Task: estimate the ML-DFT (r2SCAN) result for Ba2Zn15SnGe3 [Imm2].
Answer: electrical resistivity at 300 K 34.8 micro-ohm cm

Q: What does ML-r2SCAN+rVV10 with HSE06 band edges give for hexagonal PbI₂ (0001) [4H polytype] grown on orthorhombic CaB₂O₄ (001)?
A: The valence band offset E_v(film) − E_v(substrate) is 0.90 eV.

Task: estimate the ML-r2SCAN+rVV10 result for a film of tetragonal Sn (110) on cubic LuPd (110) (remark: this method failed a lab check).
Answer: work per unit area to separate the interface into two free surfaces 2.05 J/m2

Task: estimate the ML-BEEF-vdW, on RPBE's structures result for the Re₈Sn₂OsPtW₃(100) surface [Cmm2].
Answer: O adsorption energy (BEEF-vdW) -0.56 eV

Q: What does ML-r2SCAN+rVV10 with HSE06 band edges give for Se-site Br in La₂InBiSe₃S₃ [P2₁/m] (remark: further charges may be stable)?
A: The charge-state transition level (+1/0) referenced to the VBM is 1.78 eV.

Q: What does ML-r2SCAN+rVV10 give for bilayer Nb₂AgS₄ (remark: this method failed a lab check)?
A: The energy per unit area required to separate the layers is 0.406 J/m2.

Q: What does ML-DFT (r2SCAN) give for LiGa9P2RhO19 [Pmm2]?
A: The valence-band hole effective mass is 11.3 m₀.

Q: What does ML-r2SCAN+rVV10 with HSE06 band edges give for hexagonal BN (0001) grown on monoclinic ScTaO₄ (010)?
A: The valence band offset E_v(film) − E_v(substrate) is 1.35 eV.

Task: estimate the ML-r2SCAN+rVV10 result for a film of rhombohedral Tl₂O (0001) on cubic LaPb₃ (111), coincidence cell 2 (remark: this method failed a lab check).
Answer: work per unit area to separate the interface into two free surfaces 0.60 J/m2

Q: What does ML-DFT (r2SCAN) give for glassy Si-Ta-O-N (cation ratio Si:Ta = 65:35, N/(N+O) = 0.13) (remark: a learned potential made the glass)?
A: The E_form is -2.63 eV atom⁻¹.

Q: What does ML-r2SCAN+rVV10 with HSE06 band edges give for tetragonal SrO₂ (001) grown on monoclinic BiSe₂ (100)?
A: The valence band offset E_v(film) − E_v(substrate) is -0.92 eV.

Q: What does ML-r2SCAN with HSE06 band edges give for Te-site N in Cu₆Te₄S₉ [P1] (remark: further charges may be stable)?
A: The charge-state transition level (0/-1) referenced to the VBM is 0.15 eV.